Estimated by a model fitted to DFT

- 4H-SiC in P63mc, O_C substitutional defect immediately neighbouring an interstitial Cu atom: ML-estimated HSE06 binding energy with the Fermi level at the conduction band's bottom 1.31 eV